Estimates, from a fitted model

Columns: ML-estimated lattice constant a [ångströms]; ML-estimated Hill shear modulus [GPa]; ML-estimated volume per atom [Å³]
Mn2.3Zn1.7 (P4/mmm), 4.451 53 14.08
O$_{2}$Re$_{0.58}$V$_{0.42}$ (P4$_{2}$/mnm), 4.567 105 10.39
Dy$_{3.85}$NPt$_{1.15}$ (F$\bar{4}$3m), 8.83 41.7 21.5
Gd0.63Yb0.1Er0.02Sc0.25VO2S2 (I41/amd), 8.78 26.7 18.12
Cr1.93B0.07O3 (R-3c), 5.298 126 9.50
MgNi$_{2.85}$Co$_{0.15}$C$_{0.906}$ (Pm$\bar{3}$m), 4.264 61 11.05
Sb2Pt2S7 (Fd-3m), 8.72 24.6 21.5
Ba9 Ca5 Mn1 O33 Si9 (P$\bar{6}$), 10.15 43.3 15.07
La2Se (P-3m1), 4.302 27.3 30.4
Br9 Rb3 W2 (P6$_{3}$/m), 8.42 7.3 31.6
B2 Ru2 Y1 (I4/mmm), 4.010 68 13.83
Ag$_{0.85}$Ge$_{0.15}$ (Fm$\bar{3}$m), 6.35 25.8 16.91
RbBSe2 (R-3c), 12.68 5.8 29.8